Estimated by a model fitted to DFT

sapphire (alumina), Lu–Fe defect pair (Lu<sub>Al</sub>–Fe<sub>i</sub>)
functional: surrogate HSE
remark: shallow levels aren't counted
ε(0/+) − E<sub>v</sub>: 4.88 eV

cubic Y2O3 (Ia-3), Sr on Y's site next to W on Y's site
functional: surrogate HSE
remark: shallow levels aren't counted
ε(-/0) − E<sub>v</sub>: 4.71 eV

monoclinic hafnium oxide, Te–Fe defect pair (Te<sub>O</sub>–Fe<sub>i</sub>)
functional: estimated HSE
remark: shallow levels aren't counted
ε(-/0) − E<sub>v</sub>: 5.27 eV

4H-SiC (P63mc), interstitial Be next to interstitial N
functional: surrogate HSE
remark: shallow levels aren't counted
ε(-/+) − E<sub>v</sub>: 2.89 eV